Formula  Symmetry  Theory  Result
YHfLi2P2  P63/mmc  ML-r2SCAN meta-GGA  visible transmittance T_vis at a film thickness of 10 nm 46.5 %
BaMn4Sn12  No. 204  ML-r2SCAN meta-GGA  N(EF) with SOC 0.478 per eV per atom
Hf3ReGe3Rh2S18  P-62m  ML-r2SCAN meta-GGA  worst-axis resistivity scaling figure of merit ρ0 × λ 527 ×10⁻¹⁶ Ω m²
AgCo9Fe3RhRuW  No. 99  ML-r2SCAN meta-GGA  −ε′/ε″ (633 nm) 0.16